Estimated by a model fitted to DFT

{"compound": "wurtzite AlN", "system": "nearest-neighbor pair of niobium at an aluminum site and chlorine in place of one nitrogen atom", "method": "ML-predicted HSE06", "binding energy (positive if they attract) (Fermi level at mid-gap) [eV]": -0.59}
{"compound": "SnO2", "space_group": "P42/mnm", "system": "vacancy-mediated As_Sn (V_Sn partner) carrying total charge -3, rutile", "method": "estimated r2SCAN", "hopping barrier for long-range diffusion [eV]": 2.7}
{"compound": "baddeleyite-type HfO2", "system": "Ag on Hf's site next to Nb on Hf's site", "method": "ML-estimated HSE06", "neutral-state association energy [eV]": 3.29}
{"compound": "GeO2", "system": "In atom at an interstitial site carrying total charge +3, rutile", "method": "ML-estimated r2SCAN", "energy barrier for diffusion (excluding formation) [eV]": 0.58}
{"compound": "germanium", "system": "Bi_Ge-Zn_Ge pair", "method": "ML-estimated HSE06", "binding energy associated with Bi_Ge(+1) + Zn_Ge(-2) → Bi_Ge–Zn_Ge(-1) [eV]": 0.8}
{"compound": "wurtzite GaN", "system": "P_N substitution paired with Si in place of one N atom", "method": "ML-predicted HSE06", "remark": "shallow levels aren't counted", "energy of the 0/-1 transition below the conduction band bottom [eV]": 1.37}
{"compound": "A-type La2O3", "system": "S substituting for O as a nearest neighbour of Fe substituting for La", "method": "estimated HSE06", "fixed-charge binding energy for Fe_La(0) + S_O(0) → Fe_La–S_O(0) [eV]": 1.13}
{"compound": "monoclinic ZrO2", "system": "La on Zr's site next to interstitial Ni", "method": "ML-predicted HSE06", "neutral complex dissociation energy [eV]": 2.98}
{"compound": "bulk hexagonal BN", "system": "Cu_i interstitial beside an extra, interstitial Cu atom", "method": "surrogate HSE06", "remark": "shallow levels aren't counted", "transition level for +2/+1 relative to the VBM [eV]": 2.76}
{"compound": "4H-SiC", "system": "complex of boron on the carbon site and chromium substituting for carbon", "method": "estimated HSE06", "binding energy (positive if they attract) (B_C(0) + Cr_C(+2) → B_C–Cr_C(+2)) [eV]": 0.71}
{"compound": "β-Ga2O3", "system": "Na on Ga's site next to interstitial O", "method": "surrogate HSE06", "equilibrium binding energy at mid-gap [eV]": 1.08}
{"compound": "diamond cubic Si", "system": "complex of Ag replacing a Si atom and S on the Si site", "method": "surrogate HSE06", "neutral complex dissociation energy [eV]": 2.43}
{"compound": "α-quartz SiO2", "system": "single C interstitial paired with Zr on the Si sublattice at nearest-neighbour distance", "method": "surrogate HSE06", "remark": "shallow levels aren't counted", "ε(+2/+1) − E_V [eV]": 2.13}
{"compound": "HfZrO4", "space_group": "Pc", "system": "Cd_Zr-V_O complex, an ordered alloy", "method": "ML-estimated HSE06", "energy lowering upon pairing, Cd_Zr(-2) + v_O(+2) → Cd_Zr–v_O(0) [eV]": 1.62}
{"compound": "bixbyite In2O3", "system": "Mo_In substitutional defect paired with a single Li interstitial at nearest-neighbour distance", "method": "ML-estimated HSE06", "E_B (neutral) [eV]": -0.32}
{"compound": "θ-Al2O3", "system": "interstitially diffusing Nb carrying total charge +2", "method": "ML-estimated HSE06", "migration barrier [eV]": 1.13}